* VPd3Te4 (space group Cmme): ML-DFT-r2SCAN intrinsic resistivity at 300 K 106 μΩ cm